monoclinic Na8Fe3BiO10 [P21]
functional: ML-hybrid DFT (HSE06)
predicted energy band gap: 3.6 eV

trigonal Ti9Sn2P2C6 [P-3m1]
functional: ML-DFT (r2SCAN)
bulk elastic modulus: 175 GPa

Ca2YPt9 [R-3m]
functional: ML-DFT (r2SCAN)
shear elastic modulus: 66 GPa

rhombohedral AgSbP2S6(0001) surface [R-3]
functional: ML-r2SCAN+rVV10
ionization energy: 6.1 eV

rhombohedral Sc3AlO6(01-12) surface [R3]
functional: ML-DFT (r2SCAN)
E_surf: 1.5 J/m^2

Tl in Mo at 500 K
functional: ML-DFT (r2SCAN)
free energy of grain boundary segregation: -1.4 eV

tetragonal Mo5I8Cl12O5 [I4]
functional: ML-r2SCAN+rVV10
remark: without LO-TO splitting
highest optical phonon frequency at Γ: 943 cm-1

orthorhombic Y3Sn8AuN14 [Ibam]
functional: ML-r2SCAN and r2SCAN+rVV10
ε_s: 24

tetragonal Pt5Zn4Ga [P4/mmm]
functional: ML-DFT (r2SCAN)
shear elastic modulus: 68 GPa

YTeF [P-6m2]
functional: ML-DFT (r2SCAN)
CBM effective mass: 0.3 mₑ

Bi2Te2S bilayer
functional: ML-r2SCAN+rVV10
remark: this method failed a lab check
work of separation: 0.29 J/m^2

monoclinic EuV2O6(110) surface [C2/m]
functional: ML-RPBE
DFT-RPBE OH adsorption energy: 0.5 eV

film of nickel monoaluminide (110) on sodium fluoride (001)
functional: ML-r2SCAN+rVV10 with HSE06 band edges
Schottky barrier to the conduction band: 3.3 eV

rhombohedral Ba2P3O9F [R-3]
functional: ML-HSE06+D3
predicted energy band gap: 7.6 eV

trigonal Li4P2S6 [P-3m1], As_{S} defect, at the defect's most favorable μ limit
functional: ML-r2SCAN with HSE06 band edges
remark: further charges may be stable
formation energy for E_F in the middle of the band gap: 1.6 eV

Mn9Cr8Fe3SiGe3 [Fm-3m], (111) surface
functional: ML-r2SCAN+rVV10
vacuum work function: 4.1 eV